Surrogate-model predictions

polar orthorhombic HfO2, nearest-neighbor pair of Ti on the Hf site and Ni on the Hf site by ML-predicted HSE06 → energy lowering upon pairing, Ni_Hf(-3) + Ti_Hf(-1) → Ni_Hf–Ti_Hf(-4) -0.14 eV
GaP, Co atom at an interstitial site [0], zinc-blende by ML-r2SCAN → migration enthalpy 0.46 eV
α-quartz SiO2, nearest-neighbour configuration of an extra K atom between lattice sites and the Nb-on-Si substitution by ML-estimated HSE06 (remark: shallow levels aren't counted) → transition level above valence band (+1/0) 4.72 eV
monoclinic ZrO2 (P21/c), P substituting for O paired with a N atom at an interstitial site by ML-estimated HSE06 (remark: shallow levels aren't counted) → location of ε(+6/+4) above the valence band edge 1.46 eV
ZnS (F-43m), migration of interstitial molybdenum, zinc-blende, charge +3 by ML-predicted r2SCAN → migration barrier 1.32 eV
wurtzite AlN (P63mc), Be occupying one Al site next to W substituting for Al by surrogate HSE06 → binding energy (positive if they attract) (Be_Al(-1) + W_Al(-1) → Be_Al–W_Al(-2)) -0.35 eV
WSe2 (P63/mmc), migration of interstitial Cr, bulk 2H, charge 0 by estimated HSE06 → energy barrier for diffusion (excluding formation) 1.06 eV
zinc-blende GaSb (F-43m), Mn on Ga's site next to a vacancy of Ga by ML-HSE06 → binding energy (positive if they attract) (Mn_Ga(-1) + v_Ga(-1) → Mn_Ga–v_Ga(-2)) 0.12 eV
diamond-cubic Ge (Fd-3m), Cl on Ge's site next to interstitial O by ML-HSE06 (remark: shallow levels aren't counted) → +2/+1 level below the conduction band minimum 0.63 eV
wurtzite GaN, substitutional Mg on the Ga site and the Y_Ga substitutional defect on neighbouring sites by estimated HSE06 (remark: shallow levels aren't counted) → ε(0/-1) above the valence band maximum 0.21 eV
zinc-blende ZnSe, interstitial Co and N on the Se sublattice on neighbouring sites by surrogate HSE06 → energy lowering upon pairing, N_Se(-1) + Co_i(+1) → N_Se–Co_i(0) 0.78 eV
bixbyite In2O3, interstitial Co atom next to Al occupying one In site by ML-HSE06 (remark: shallow levels aren't counted) → depth of the +2/+1 level below the CBM 0.54 eV
zinc-blende GaAs (F-43m), interstitial Li next to interstitial O by estimated HSE06 → binding energy (positive if they attract) (between neutral defects) 0.26 eV
hexagonal La2O3 (P-3m1), Ga substituting for O next to a vacant La site by estimated HSE06 → binding energy (positive if they attract) (Ga_O(+1) + v_La(-3) → Ga_O–v_La(-2)) 2.35 eV
HfZrO4 (Pc), complex of Na on the Zr sublattice and Ga on the Zr sublattice at nearest-neighbour separation, an ordered alloy by surrogate HSE06 (remark: shallow levels aren't counted) → 0/-1 level below the conduction band minimum 4.57 eV
bixbyite Sc2O3, 1NN complex of a single N interstitial with the P-on-O substitution by estimated HSE06 (remark: shallow levels aren't counted) → ε(+2/0) referenced to the valence band edge 2.97 eV
Si2N2O (Cmc21), complex of Mo at a site normally held by Si and the N vacancy at nearest-neighbour separation by ML-predicted HSE06 → binding energy of the complex formed via Mo_Si(+1) + v_N(+1) → Mo_Si–v_N(+2) 0.63 eV
hafnon, HfSiO4, complex of substitutional C on the O site and substitutional Si on the Hf site at nearest-neighbour separation by ML-estimated HSE06 → pair binding energy at total charge -4 -0.61 eV
alpha-Al2O3, Ge on Al's site next to Sr on Al's site by ML-HSE06 (remark: shallow levels aren't counted) → energy of the +1/0 transition above the valence band top 0.83 eV
3C-SiC, complex of a Cl_C substitution and a Cr interstitial by ML-estimated HSE06 → binding energy of the neutral pair 1.04 eV
BeO (P63mc), interstitially diffusing Br carrying total charge -1, wurtzite by ML-predicted r2SCAN → kinetic barrier to long-range diffusion 0.96 eV
zincite (ZnO), nearest-neighbor pair of a vacancy on the Zn site and Y at a Zn site by ML-predicted HSE06 (remark: shallow levels aren't counted) → ε(+1/0) − E_V 0.33 eV
zinc-blende InP, In vacancy paired with a Mn_i interstitial by surrogate HSE06 → complex binding energy with E_F at the conduction band's bottom 1.78 eV
anatase TiO2 (I41/amd), complex of manganese substituting for titanium and manganese at a titanium site by ML-estimated HSE06 (remark: shallow levels aren't counted) → ε(-1/-2) − E_V 2.44 eV
bixbyite Y2O3, Zr-on-Y substitution paired with Mg substituting for Y at nearest-neighbour distance by estimated HSE06 (remark: shallow levels aren't counted) → -1/-2 thermodynamic level below the CBM 0.11 eV
c-Si, first-neighbour pair formed by the Cu_i defect and Se occupying one Si site by ML-HSE06 → binding energy for all-neutral constituents 0.78 eV
tetragonal SrTiO3, Mo at a Ti site next to P on the Sr site by estimated HSE06 (remark: shallow levels aren't counted) → transition level above valence band (+5/+3) 1.82 eV
InGaZnO4 (P2/m), first-neighbour pair formed by an interstitial O atom and a vacancy on the In sublattice, an ordered alloy by estimated HSE06 → binding energy (positive if they attract) (v_In(-2) + O_i(0) → v_In–O_i(-2)) 1.64 eV
beta-Si3N4 (P63/m), C occupying one N site directly beside the Na interstitial by estimated HSE06 → neutral complex dissociation energy 4.13 eV
bulk 2H-MoS2, complex of Mg at a Mo site and Ti substituting for Mo by ML-predicted HSE06 → binding energy of the complex formed via Mg_Mo(-2) + Ti_Mo(-1) → Mg_Mo–Ti_Mo(-3) -0.37 eV
bulk 2H-WS2, nearest-neighbour configuration of substitutional P on the S site and O on the S sublattice by estimated HSE06 → neutral binding energy -0.02 eV
diamond, Ge in place of one C atom paired with interstitial Be by estimated HSE06 → binding energy (positive if they attract) (Fermi level at the valence band's top) -0.12 eV